CsLiHgTe2 (I-4m2) by ML-DFT (r2SCAN) -> optical dielectric constant calculated with r2SCAN 6.68
La2Ti2Si2O11 (C2/m) by ML-DFT (r2SCAN) -> mh 3.7 mₑ
C3H7BaN3O3S3 (P2_1/c) by ML-hybrid DFT (HSE06) -> predicted band gap 4.07 eV
amorphous Os76La24 oxide by ML-DFT (r2SCAN) (remark: a learned potential made the glass) -> predicted electronic gap counting tail states 2.65 eV
amorphous Fe47B43Si10 by ML-DFT (r2SCAN) (remark: a learned potential made the glass) -> formation energy per atom (E_form) -0.01 eV atom⁻¹
Gd4CoI5 (P-1) by ML-r2SCAN+rVV10 -> Drude plasma energy ħΩ_p 0.66 eV
amorphous Ni45Ga38P17 oxide by ML-DFT (r2SCAN) (remark: a learned potential made the glass) -> static dielectric constant ε0 9.5
Li3Zn2SbO6 (010) surface (C2/m) by ML-DFT (r2SCAN) -> surface energy σ 1.04 J m⁻²